Estimated by a model fitted to DFT

With surrogate r2SCAN+rVV10, we obtain for I4/mmm ZrAl3(001) on Pm-3m CoGa(110) a W_sep of 3.2 J m-2.